Surrogate-model predictions

We ran ML-estimated r²SCAN+rVV10 on hexagonal CoSn(10-10)/tetragonal CaMoO4(101) (remark: this method failed a lab check: work of separation) and found that its work of separation (WoS) is 0.94 J/m^2.
We ran ML-estimated r²SCAN+rVV10 on rhombohedral PtTe(0001)/tetragonal HfH2(112) and found that its work of separation (WoS) is 1.46 J/m^2.
When hexagonal Nb4AlC3(0001)/cubic BaTe(100) is calculated with ML-estimated r²SCAN+rVV10 (remark: this method failed a lab check: work of separation), the work of separation (WoS) is 1.19 J/m^2.
We ran ML-estimated r²SCAN+rVV10 on P63/mmc Ru(0001) on P63/mmc Ti2AlN(0001) and found that its work of separation (WoS) is 5.84 J/m^2.
We ran ML-estimated r²SCAN+rVV10 on I4/m Nb21S8(100) on P4/nmm InBi(001) and found that its work of separation (WoS) is 1.56 J/m^2.
We ran ML-estimated r²SCAN+rVV10 on cubic Fe3Al(100)/cubic MgCu2(111) and found that its work of separation (WoS) is 3.17 J/m^2.
We ran ML-estimated r²SCAN+rVV10 on P213 CoSi(110) on Fm-3m ScB12(110) and found that its work of separation (WoS) is 3.41 J/m^2.
When orthorhombic CuSe2(010)/tetragonal Ta5Ge3(110) is calculated with ML-estimated r²SCAN+rVV10, the work of separation (WoS) is 3.03 J/m^2.
When Ir(001) on YSi(010) (CrB structure) is calculated with ML-estimated r²SCAN+rVV10 (remark: this method has passed no lab check, and failed one on pairs that react), the interfacial cleavage energy is 4.02 J/m^2.
We ran ML-estimated r²SCAN+rVV10 on Fm-3m Co2MnSi(110) on Pm-3m ScRh3(100) and found that its work of separation (WoS) is 4.5 J/m^2.
We ran ML-estimated r²SCAN+rVV10 on cubic Ag(111)/orthorhombic Cu3Ge(001) and found that its work of separation (WoS) is 2.18 J/m^2.
We ran ML-estimated r²SCAN+rVV10 on hexagonal TaS2(0001)/cubic Si(111) (remark: this method failed a lab check: work of separation) and found that its work of separation (WoS) is 1.6 J/m^2.
We ran ML-estimated r²SCAN+rVV10 on Pm-3m FeNi3(111) on Im-3m V(110) and found that its work of separation (WoS) is 5.55 J/m^2.
When cubic ErAs(100)/monoclinic LaTaO4(001) is calculated with ML-estimated r²SCAN+rVV10 (remark: this method failed a lab check: work of separation), the work of separation (WoS) is 0.77 J/m^2.
We ran ML-estimated r²SCAN+rVV10 on orthorhombic TiGe2(111)/orthorhombic ScAlN2(110) [wurtzite (10-10)] (remark: this method failed a lab check: work of separation) and found that its work of separation (WoS) is 1.44 J/m^2.
When cubic PtIn2(111)/tetragonal Gd2BiO2(101) is calculated with ML-estimated r²SCAN+rVV10, the work of separation (WoS) is 1.02 J/m^2.
When tetragonal Cu2ZnSnS4(100)/monoclinic ZrS3(001) is calculated with ML-estimated r²SCAN+rVV10, the work of separation (WoS) is 0.17 J/m^2.
When I4/m Hf5Te4(100) on I41/amd TiO2(101) is calculated with ML-estimated r²SCAN+rVV10 (remark: this method failed a lab check: work of separation), the work of separation (WoS) is 1.05 J/m^2.
We ran ML-estimated r²SCAN+rVV10 on tetragonal CaMoO4(001)/orthorhombic CaNb2O6(010) and found that its work of separation (WoS) is 1.51 J/m^2.
When hexagonal MoN(11-20)/rhombohedral NaBiO3(0001) is calculated with ML-estimated r²SCAN+rVV10 (remark: this method failed a lab check: work of separation), the work of separation (WoS) is 5.09 J/m^2.
When I4mm Pb2ZrTiO6(110) [perovskite (100)] on Cmcm Sr3Sn2O7(100) is calculated with ML-estimated r²SCAN+rVV10, the work of separation (WoS) is 2.81 J/m^2.
When orthorhombic FeAl6(001)/trigonal HfSe2(0001) is calculated with ML-estimated r²SCAN+rVV10 (remark: this method failed a lab check: work of separation), the work of separation (WoS) is 0.68 J/m^2.
We ran ML-estimated r²SCAN+rVV10 on hexagonal LaGa2(10-11)/cubic SrMg(110) and found that its work of separation (WoS) is 1.51 J/m^2.
When Pm-3m CoAl(100) on Pm-3m YPd3(110) is calculated with ML-estimated r²SCAN+rVV10, the work of separation (WoS) is 4.23 J/m^2.